* tetragonal Pt<sub>5</sub>Ni (P4/mmm, no. 123), (103) facet: ML-DFT-r2SCAN surface energy per unit area 1.80 J/m²
* orthorhombic ZnFe<sub>7</sub>C<sub>4</sub> (Amm2, no. 38), (011) facet: ML-DFT-r2SCAN surface energy per unit area 1.74 J/m²
* orthorhombic ordered In<sub>0.2</sub>Al<sub>0.8</sub>Sb (Imm2, no. 44), interstitial antimony: ML-r2SCAN+rVV10 with HSE06 band edges (remark: further charges may be stable) (-/0) charge transition level above the VBM 0.78 eV
* rhombohedral MgB<sub>9</sub>N(0001) with a rhombohedral CaSnO<sub>3</sub>(0001) overlayer: ML-r2SCAN+rVV10 with HSE06 band edges VBO (CaSnO<sub>3</sub> relative to MgB<sub>9</sub>N) -3.61 eV
* Ti<sub>5</sub>Sn<sub>3</sub>/O-terminated diamond(001) interface: ML-DFT-r2SCAN energy per unit interface area -5.01 J/m²
* cubic ordered Ga<sub>0.875</sub>Al<sub>0.125</sub>Sb (F-43m, no. 216): ML-DFT-r2SCAN shear modulus G 34.5 GPa
* monoclinic Nb<sub>2</sub>Ba<sub>4</sub>KSb<sub>3</sub>O<sub>17</sub> (Cm, no. 8): ML-DFT-r2SCAN ε<sub>s</sub> 33.3
* Pnma Ni2Si(101) on Immm LiC(112): ML-r2SCAN+rVV10 (remark: this method failed a lab check) work of separation W<sub>sep</sub> 1.55 J/m²
* Co(0001) on ZnF2(110) (rutile structure): ML-r2SCAN+rVV10 with HSE06 band edges n-type Schottky barrier 1.70 eV
* monoclinic USr<sub>2</sub>As<sub>3</sub> (C2/m, no. 12), (11-2) facet: ML-DFT-r2SCAN ionization potential 3.80 eV
* orthorhombic IrSi(101) on an orthorhombic Zn<sub>2</sub>SnO<sub>4</sub>(011) [spinel (111)] substrate: ML-r2SCAN+rVV10 with HSE06 band edges (remark: this method failed a lab check) n-type Schottky barrier 0.05 eV
* Cs3Ta2Br9 (P63/mmc), (10-12) surface, from the bulk band edges: ML-DFT-HSE06 ionization potential 4.68 eV
* monoclinic Zn<sub>2</sub>SrO<sub>4</sub> (P2<sub>1</sub>/c, no. 14): ML-r2SCAN+U estimated E<sub>g</sub> 2.47 eV
* tetragonal Sn (I4<sub>1</sub>/amd, no. 141), dilute limit of Mg doping: ML-DFT-r2SCAN solution enthalpy referenced to the pure solute element 0.01 eV
* cubic ScPd<sub>3</sub>(111) on a tetragonal BaTiO<sub>3</sub>(100) substrate: ML-r2SCAN+rVV10 with HSE06 band edges (remark: this method failed a lab check) n-type Schottky barrier 0.12 eV
* amorphous Si74Mg26 oxide: ML-DFT-r2SCAN (remark: a learned potential made the glass) formation energy E<sub>f</sub> -2.91 eV/atom
* In<sub>0.375</sub>Al<sub>0.625</sub>As/In<sub>0.3125</sub>Al<sub>0.6875</sub>P, pseudomorphic on Ge(110): ML-HSE06+SOC (remark: this method failed a lab check) CBO (In<sub>0.3125</sub>Al<sub>0.6875</sub>P relative to In<sub>0.375</sub>Al<sub>0.625</sub>As) -0.04 eV
* monoclinic Ba<sub>2</sub>ZnO<sub>3</sub>(010) with an orthorhombic Gd<sub>3</sub>NbO<sub>7</sub>(100) overlayer, lattice match 2: ML-r2SCAN+rVV10 with HSE06 band edges (remark: 4f levels left out) VBO (Gd<sub>3</sub>NbO<sub>7</sub> relative to Ba<sub>2</sub>ZnO<sub>3</sub>) -0.48 eV
* Ag2SnBr4 (I4/mmm): ML-r2SCAN+rVV10 electron band mass 0.36 mₑ
* TiS3 (P-1), (100) surface, from the bulk band edges: ML-r2SCAN+rVV10 ionization potential 5.37 eV
* U2CuS (R-3m): ML-r2SCAN+rVV10 heat of formation -0.74 eV/atom
* monoclinic CsYC<sub>2</sub>O<sub>6</sub> (C2/c, no. 15): ML-DFT-r2SCAN (remark: without LO-TO splitting) top zone-centre optical mode 1545 cm-1
* Cu3AsP (Cmcm), (010) surface: ML-r2SCAN+rVV10 E<sub>vac</sub> − E<sub>F</sub> 5.07 eV
* monoclinic KSbF<sub>4</sub> (P2<sub>1</sub>/c, no. 14), neutral fluorine vacancy defect, F-rich limit: ML-r2SCAN+rVV10 E<sub>form</sub> 4.78 eV